Estimated by a model fitted to DFT

ML-predicted HSE06 predicts that a defect pair of strontium substituting for hafnium and iodine substituting for oxygen (SrHf–IO) in monoclinic HfO2 (space group P21/c) has a pairing energy (energy released on pairing) for Fermi level at the conduction band minimum of 0.64 eV.